Properties predicted by machine learning for real and hypothetical materials.

[ML-r2SCAN with HSE06's shift] a-Al-Ti-O (cation ratio Al:Ti = 65:35) (remark: a learned potential made the glass; this method failed a lab check): predicted Tauc bandgap Eg = 4.28 eV
[ML-r2SCAN with HSE06's shift] a-W-Sc-O (cation ratio W:Sc = 69:31) (remark: a learned potential made the glass; this method failed a lab check): predicted Tauc bandgap Eg = 4.26 eV